Machine-learning estimates, not calculations

{"compound": "ZrH2 (112)/Ru4Si3 (001)", "method": "ML-predicted r²SCAN+rVV10", "work of separation [J/m²]": 2.83}
{"compound": "ThRh3 (111)/YOF (0001)", "method": "ML-predicted r²SCAN+rVV10", "remark": "this method failed a lab check: work of separation", "work of separation [J/m²]": 0.67}
{"compound": "ZrRu (100)/Ru5Si3 (100)", "method": "ML-predicted r²SCAN+rVV10", "work of separation [J/m²]": 5.19}
{"compound": "Pt2Si (112)/V3Sb (110)", "method": "ML-predicted r²SCAN+rVV10", "work of separation [J/m²]": 4.85}